Estimates for ideal, clean interfaces

| compound | method | remark | work of separation W_sep [J/m2] |
|---|---|---|---|
| RbLaSe2(0001) (R-3m)/LiBr(100) (Fm-3m) stack | surrogate r2SCAN+rVV10 | - | 0.2 |
| ScSe(100) (Fm-3m)/PbSe(111) (Fm-3m) stack | surrogate r2SCAN+rVV10 | this method failed a lab check: work of separation | 0.4 |
| Fm-3m Ir(111) on I4122 CdAs2(100) | surrogate r2SCAN+rVV10 | this method failed a lab check: work of separation | 2.2 |
| Ta2B(001) (I4/mcm)/SrMg(100) (Pm-3m) stack | surrogate r2SCAN+rVV10 | - | 2.6 |
| SrRuO3(100) (Pnma)/CaF2(110) (Fm-3m) stack | surrogate r2SCAN+rVV10 | this method failed a lab check: work of separation | 1.2 |
| C-ended antiperovskite-structured Ti3AlC(001)–CuZn(110) interface | surrogate r2SCAN+rVV10 | this method has passed no lab check, and failed one on pairs that react | 2.6 |
| I41md TaAs(001) on R-3m RbLaO2(10-14) | surrogate r2SCAN+rVV10 | this method failed a lab check: work of separation | 1.3 |
| Pd16S7(110) (I-43m)/Ni2Si(100) (Pnma) stack | surrogate r2SCAN+rVV10 | - | 3.5 |